Surrogate-model predictions for real and hypothetical materials (not first-principles results).

interface of PbHfO$_3$ with Sr$_x$Ca$_{1-x}$HfO$_3$ (x = 0.5), pseudomorphic on SrZr$_{0.5}$Hf$_{0.5}$O$_3$(001) by an ML model of a dielectric-dependent hybrid with spin–orbit coupling (remark: this method failed a lab check) -> valence band offset (first layer relative to the second layer) 1.23 eV
Al2NbSbO8 in Cmmm, (010) surface by ML-DFT-r2SCAN -> surface energy per unit area 0.73 J m⁻²
MoNiV$_4$ in P4/mmm by ML-DFT-r2SCAN -> formation energy from the elements -0.09 eV atom⁻¹
Pt3Sn(111) on V-ended V3Si(111) (A15 structure) by ML-r2SCAN+rVV10 (remark: this method failed a lab check) -> work of separation W$_{sep}$ 4.15 J m⁻²
C$_{10}$H$_{14}$V$_2$O$_4$Se in P$\bar{1}$ by ML-DFT-HSE06 -> predicted energy band gap 3.14 eV
R-3m CdCl2(0001) on Pnma NiGe(001) by ML-r2SCAN+rVV10 (remark: this method failed a lab check) -> work of separation W$_{sep}$ 0.30 J m⁻²
Cu$_2$La$_2$Mo$_3$Pd$_{13}$ in P2$_1$2$_1$2$_1$ by ML-DFT-r2SCAN -> modulus of rigidity 56 GPa
Rh2Sn on β-Ga2O3(001) by ML-DFT-r2SCAN -> interfacial energy 1.52 J m⁻²
BaP in P-62m by ML-DFT-HSE06 -> predicted energy band gap 1.15 eV
Cr(110) on Mo2N(001) (anti-anatase structure) by ML-r2SCAN+rVV10 (remark: this method failed a lab check) -> work of separation W$_{sep}$ 3.82 J m⁻²
Al2SeS in R3m by ML-r2SCAN+U and HSE06 -> ε$_{inf}$ 5.50
EuKMo$_2$O$_8$ in R32 by ML-r2SCAN, with HSE06's ε∞ -> static k value 9.1
PrScO3 in Pm-3m by ML-DFT-r2SCAN (remark: without LO-TO splitting) -> highest-frequency Γ mode without LO–TO splitting 632 cm^-1
Zn3Ni7Sb4Pd24Rh in C2/m by ML-DFT-r2SCAN -> predicted energy band gap 0.00 eV
LiHfFeAs in F-43m, (100) surface by ML-r2SCAN+rVV10 -> ionisation energy 3.05 eV
K$_{12}$Nb$_{10}$O$_{36}$SbTa in P$\bar{1}$, (100) face, from the bulk band edges by ML-DFT-r2SCAN -> ionisation energy 4.66 eV
Ge$_3$Rb$_2$ in Cmc2$_1$, 300 K by ML-r2SCAN+rVV10 -> isotopically pure κ$_{ph}$ 0.65 W/(m·K)
Ca$_2$P$_7$SbSn$_2$Tc in C2 by ML-DFT-r2SCAN (remark: without LO-TO splitting) -> highest-frequency Γ mode without LO–TO splitting 390 cm^-1
Se$_3$SiSn in Cc by ML-r2SCAN+rVV10 -> modulus of rigidity 11.8 GPa
As$_2$MgNi$_2$ in P4/nmm, (001) face by ML-DFT-r2SCAN -> surface energy per unit area 0.73 J m⁻²
ordered Hf$_{0.75}$Zr$_{0.25}$Si in P$\bar{6}$m2 by ML-DFT-HSE06 -> predicted energy band gap 0.00 eV
GdO$_6$SbSr$_2$ in I4/m, 300 K by ML-DFT-r2SCAN -> isotopically pure κ$_{ph}$ 2.35 W/(m·K)
amorphous Si70Ti20B10 oxide by ML-r2SCAN with HSE06's shift (remark: a learned potential made the glass; this method failed a lab check) -> predicted E$_g$ (Tauc) 4.99 eV
CFe$_5$Ge$_6$ in C2 by ML-DFT-r2SCAN -> predicted energy band gap 0.00 eV